A fitted model's guesses for known or invented materials.

[ML-DFT (r2SCAN)] Sc2Si2Ge3 (Cmcm): predicted Eg (with SOC) = 0.0 eV